Wherever a method is named below, the value is a machine-learned estimate of what it would give, not a calculation or measurement. Some random noise has been added.

The table lists the estimated HSE06 hybrid DFT total binding energy (energy released on assembling the neutral cluster from isolated neutral defects) for a single GeSb3V defect in silicon as 5.4 eV.
If estimated r2SCAN meta-GGA is used for one arsenic atom in place of a host Si atom sitting between the CuGa2 film and the Si(111) surface (remark: an idealized interface), the resulting segregation energy is -1.3 eV.
With exchange and correlation described by estimated HSE06 hybrid DFT, the binding energy (positive if they attract) (between neutral defects) for Si on O's site next to interstitial Pd in rutile GeO2 (P42/mnm) is 4.5 eV.
Within estimated HSE06 hybrid DFT, the complex binding energy (energy released on pairing) for neutral pair from neutral constituents for a scandium–iron defect pair (Sc_Si–Fe_i) in Si-I comes to 1.8 eV.
